Estimates for ideal, clean interfaces

With ML-r2SCAN+rVV10, we obtain for P6/mmm MgB2(10-11) on Im-3m Nb(110) a work of separation of 3.61 J/m². With ML-r2SCAN+rVV10, we obtain for a LaPd₃(111)/MnBi(101̄0) stack a work of separation of 1.69 J/m². With ML-r2SCAN+rVV10, we obtain for a PtIn₂(110)/Nb₂GaC(101̄0) stack a work of separation of 1.7 J/m². With ML-r2SCAN+rVV10, we obtain for Hf(0001) on a WC-terminated W₂C(110) substrate (remark: this method has passed no lab check, and failed one on pairs that react) a work of separation of 5.26 J/m². Calculations on an YGa₂(101̄1)/Pm(0001) stack with ML-r2SCAN+rVV10 yield a work of separation of 2.26 J/m². Calculations on a RbLuO₂(0001)/InP(110) stack with ML-r2SCAN+rVV10 yield a work of separation of 0.35 J/m². Calculations on a RuB₂(110)/Zr₂InN(0001) stack with ML-r2SCAN+rVV10 yield a work of separation of 5.29 J/m². Calculations on a RuO₂(110)/Mg(101̄0) stack with ML-r2SCAN+rVV10 yield a work of separation of 3.3 J/m². Calculations on a Th(111)/V₃S(101) stack with ML-r2SCAN+rVV10 yield a work of separation of 2.84 J/m². Calculations on a K₃AuO(100)/LiBr(100) stack with ML-r2SCAN+rVV10 yield a work of separation of 0.3 J/m². Calculations on an YPt₂(111)/K₂Pt(111) stack with ML-r2SCAN+rVV10 (remark: this method failed a lab check: work of separation) yield a work of separation of 1.57 J/m². Calculations on a V₃Sn(111)/hexagonal YSi₂(112̄0) stack with ML-r2SCAN+rVV10 yield a work of separation of 3.38 J/m². Calculations on Fm-3m RbH(110) on P-62m SrAs(10-10) with ML-r2SCAN+rVV10 yield a work of separation of 0.79 J/m². With ML-r2SCAN+rVV10, we obtain for a ZrSiS(001)/Ta₄AlC₃(0001) stack a work of separation of 2.35 J/m². With ML-r2SCAN+rVV10, we obtain for an A15 W(100)/Ge(100) stack (remark: this method failed a lab check: work of separation) a work of separation of 3.42 J/m². With ML-r2SCAN+rVV10, we obtain for a NiS(112̄0)/PtCoO₂(0001) stack a work of separation of 3.76 J/m². With ML-r2SCAN+rVV10, we obtain for a ZnCl₂(010)/Na₃OCl(110) stack a work of separation of 1.17 J/m². Calculations on Sn(100) on V2C(110) (ζ-Fe2N structure) with ML-r2SCAN+rVV10 (remark: this method has passed no lab check, and failed one on pairs that react) yield a work of separation of 2.73 J/m². Calculations on a TiN(100)/Zr₃Si(100) stack with ML-r2SCAN+rVV10 yield a work of separation of 2.45 J/m². With ML-r2SCAN+rVV10, we obtain for a SiC₂N₄(100)/Li₂AgSb(100) stack a work of separation of 1.49 J/m². With ML-r2SCAN+rVV10, we obtain for an orthorhombic BiVO₄(010)/ZnPtF₆(011̄2) stack a work of separation of 0.76 J/m². With ML-r2SCAN+rVV10, we obtain for P42/mnm ZnF2(100) on Cc Cu2GeSe3(010) a work of separation of 0.39 J/m². With ML-r2SCAN+rVV10, we obtain for Im-3m W(100) on Fm-3m LiBr(100) (remark: this method failed a lab check: work of separation) a work of separation of 0.58 J/m². With ML-r2SCAN+rVV10, we obtain for Fm-3m ZrN(100) on Fm-3m KBr(100) (remark: this method failed a lab check: work of separation) a work of separation of 0.45 J/m². With ML-r2SCAN+rVV10, we obtain for an YbIn(100)/GaP(100) stack (remark: this method failed a lab check: work of separation) a work of separation of 2.68 J/m². Calculations on a Fe(110)/tetragonal YSi₂(001) stack with ML-r2SCAN+rVV10 yield a work of separation of 3.48 J/m². With ML-r2SCAN+rVV10, we obtain for P63/mcm Nb5N6(10-10) on Fm-3m ZrB12(100) a work of separation of 4.01 J/m². With ML-r2SCAN+rVV10, we obtain for a SrTl(111)/Nb₄N₅(001) stack a work of separation of 1.42 J/m². With ML-r2SCAN+rVV10, we obtain for a tetragonal YSi₂(103)/AgInO₂(011̄2) stack (remark: this method failed a lab check: work of separation) a work of separation of 1.41 J/m². With ML-r2SCAN+rVV10, we obtain for a Li(100)/Nb₃Si(100) stack a work of separation of 2.02 J/m². With ML-r2SCAN+rVV10, we obtain for Fm-3m Ir(110) on Pm-3n Nb3Sn(111) a work of separation of 6.16 J/m². With ML-r2SCAN+rVV10, we obtain for a Fe(100)/RhSi(110) stack a work of separation of 3.78 J/m².